These calculated values have been blurred a little, so none is exact.

In this work, the valence band step from Mg$_{0.125}$Cd$_{0.125}$Zn$_{0.75}$O to Mg$_{0.25}$Zn$_{0.75}$O for Mg0.25Zn0.75O/Mg0.125Cd0.125Zn0.75O on GaN(10−10) (remark: this method failed a lab check: barrier for holes) at the approximate HSE06 + spin-orbit coupling level is about -0.29 eV.
The valence band step from β-Al$_{0.5}$Ga$_{1.5}$O$_3$ to β-Al$_{1.5}$Ga$_{0.5}$O$_3$ that approximate dielectric-dependent hybrid + spin-orbit coupling assigns to β-Al1.5Ga0.5O3/β-Al0.5Ga1.5O3 on β-Al1.5Ga0.5O3(−201) (remark: this method failed a lab check: barrier for holes) is about -0.38 eV.
In this work, the valence band step from In$_{0.625}$Ga$_{0.375}$As to InP for the InP/In$_x$Ga$_{1-x}$As (x = 0.625) interface, pseudomorphic on AlAs$_{0.625}$Sb$_{0.375}$(001) at the approximate HSE06 + spin-orbit coupling level is about -0.27 eV.
Question: For the In$_x$Ga$_{1-x}$P (x = 0.3125)/AlAs$_{1-x}$P$_x$ (x = 0.875) interface, pseudomorphic on GaP(110), what is the valence band step from AlAs$_{0.125}$P$_{0.875}$ to In$_{0.3125}$Ga$_{0.6875}$P in approximate HSE06 + spin-orbit coupling? Answer: 0.8 eV.
Approximate HSE06 + spin-orbit coupling predicts the valence band step from In$_{0.75}$Al$_{0.25}$P to MgS for the MgS/In$_x$Al$_{1-x}$P (x = 0.75) interface, pseudomorphic on Ge(110) to be -2.02 eV.
Turning to the ZnSe$_{1-x}$Te$_x$ (x = 0.9375)/CdS$_{1-x}$Te$_x$ (x = 0.25) interface, pseudomorphic on ZnTe(001), the approximate HSE06 + spin-orbit coupling valence band step from CdS$_{0.75}$Te$_{0.25}$ to ZnSe$_{0.0625}$Te$_{0.9375}$ amounts to about 0.6 eV.
Applied to β-In0.25Ga1.75O3/β-AlIn0.5Ga0.5O3 on β-Ga2O3(010) (remark: this method failed a lab check: barrier for holes), approximate dielectric-dependent hybrid + spin-orbit coupling gives the valence band step from β-AlIn$_{0.5}$Ga$_{0.5}$O$_3$ to β-In$_{0.25}$Ga$_{1.75}$O$_3$ as about 0.1 eV.
We report the approximate dielectric-dependent hybrid + spin-orbit coupling valence band step from β-Al$_{0.5}$In$_{0.25}$Ga$_{1.25}$O$_3$ to β-AlGaO$_3$ for the β-AlGaO$_3$/β-Al$_{0.5}$In$_{0.25}$Ga$_{1.25}$O$_3$ interface, pseudomorphic on β-Ga$_2$O$_3$(010) (remark: this method failed a lab check: barrier for holes) as -0.1 eV.
For the GaAs$_{1-x}$P$_x$ (x = 0.625)/GaP interface, pseudomorphic on GaP$_{0.9375}$Sb$_{0.0625}$(001), the valence band step from GaP to GaAs$_{0.375}$P$_{0.625}$ expected from approximate HSE06 + spin-orbit coupling is 0.23 eV.
Based on approximate HSE06 + spin-orbit coupling, the valence band step from Al$_{0.6875}$Ga$_{0.3125}$As$_{0.75}$Sb$_{0.25}$ to In$_{0.125}$Ga$_{0.875}$As$_{0.6875}$Sb$_{0.3125}$ for the In$_{0.125}$Ga$_{0.875}$As$_{0.6875}$Sb$_{0.3125}$/Al$_{0.6875}$Ga$_{0.3125}$As$_{0.75}$Sb$_{0.25}$ interface, pseudomorphic on InP(001) is estimated at about 0.2 eV.
Evaluating the valence band step from LaScO$_3$ to YSc$_{0.75}$In$_{0.25}$O$_3$ for YSc0.75In0.25O3/LaScO3 on KTaO3(001) with approximate dielectric-dependent hybrid + spin-orbit coupling gives about 0.0 eV.
Checked the approximate HSE06 + spin-orbit coupling valence band step from GaAs$_{0.8125}$P$_{0.1875}$ to Al$_{0.1875}$Ga$_{0.8125}$As$_{0.625}$P$_{0.375}$ for the Al$_{0.1875}$Ga$_{0.8125}$As$_{0.625}$P$_{0.375}$/GaAs$_{1-x}$P$_x$ (x = 0.1875) interface, pseudomorphic on GaAs(001) and got about -0.18 eV.
This section concerns the Ge/Si$_{0.53125}$Ge$_{0.34375}$Sn$_{0.125}$ interface, pseudomorphic on Ge(001), whose valence band step from Si$_{0.53125}$Ge$_{0.34375}$Sn$_{0.125}$ to Ge in approximate HSE06 + spin-orbit coupling is 0.23 eV.
Next is In0.5Al0.5As/In0.8125Ga0.1875P on InP(001), where approximate HSE06 + spin-orbit coupling puts the valence band step from In$_{0.8125}$Ga$_{0.1875}$P to In$_{0.5}$Al$_{0.5}$As at 0.32 eV.
The approximate HSE06 + spin-orbit coupling valence band step from In$_{0.375}$Al$_{0.625}$P to AlAs for AlAs/In0.375Al0.625P on AlAs(110) is 0.12 eV.
